We used a machine-learned model to estimate what the named method would give for every value below; these are not calculations or measurements. Some random noise has been added.

According to estimated r²SCAN, the interfacial dopant segregation energy for an extra Hf atom between lattice sites at the Ti5Si3/SiGe (100) interface (remark: an idealized interface) equals about -3.8 eV.
The estimated HSE result for the stepwise interstitial binding energy of the complex formed when interstitial Co joins a complex of one vacancy and two Bi on adjoining lattice sites in diamond cubic Si (Fd-3m) (remark: all defects neutral) is 2.28 eV.
The estimated r²SCAN result for the relaxed separation work (lower of the values for leaving the impurity on the film or on the substrate) of rhombohedral oxyfluoride-structured YOF (0001) coated with Bi (0001), with F at 11.6 atoms per nm² at the boundary (remark: not checked against measurements) is 0.3 J m-2.
With the estimated r²SCAN functional, the segregation energy (energy change on moving the dopant from inside the semiconductor to its most stable interface site) for the Ta interstitial at the plane of contact between La5Si3 and Ge (100) (remark: an idealized interface) works out to about -4.0 eV.
In estimated HSE, the E$_{bind}$ for neutral defects (> 0 is attractive) associated with the $\mathrm{Te_{S}}$-$\mathrm{Ta_{i}}$ complex in tungstenite (tungsten disulfide) (P6$_{3}$/mmc, No. 194) is 0.19 eV.
Estimated HSE puts the complex binding energy for neutral defects (energy released on pairing) for a pair made of Pd at an interstitial site and Si-site Al in zinc-blende Si0.5Ge0.5 (an ordered alloy) at 1.2 eV.
Here the sequential binding energy (energy with which the preformed neutral cluster holds one further neutral interstitial) for diamond cubic Si (Fd-3m) containing an interstitial Ru atom attached to the dopant-decorated vacancy Zn4V is given by estimated HSE as 2.6 eV.
As for a defect pair of boron at a substitutional site and a hafnium interstitial defect (B$_{Si}$–Hf$_{i}$) in elemental silicon, the binding energy E$_b$ (neutral defects, positive means attraction) with estimated HSE comes out at 1.2 eV.
Estimated r²SCAN dopant segregation energy for Yb on Si (110) with substitutional P at the interface (remark: an idealized interface): -1.38 eV.
Question: For the Au-Sb pair (Au<sub>i</sub>–Sb<sub>As</sub>) in cubic boron monoarsenide, what is the E<sub>bind</sub> (neutral pair from neutral constituents, > 0 is attractive) in estimated HSE? Answer: about 0.2 eV.
Here the overall binding energy for a cluster of one Te and three In substituted next to a vacancy in Si-I (remark: all defects neutral) is given by estimated HSE as about 7.2 eV.
If you need the pair binding energy (neutral defects, positive = bound) for the Sb–S complex (Sb(Ge)–S(i)) in diamond-cubic Ge, estimated HSE gives 0.72 eV.
